Estimated by a model fitted to DFT

3C-SiC in F-43m, #216, nickel-for-silicon substitution paired with a phosphorus-for-carbon substitution by surrogate HSE → binding energy (positive if they attract) (Ni_Si(-2) + P_C(+1) → Ni_Si–P_C(-1)) 1.49 eV
Si, copper interstitial defect paired with a sodium interstitial defect by surrogate HSE → binding energy (positive if they attract) (Cu_i(+1) + Na_i(+1) → Cu_i–Na_i(+2)) -0.23 eV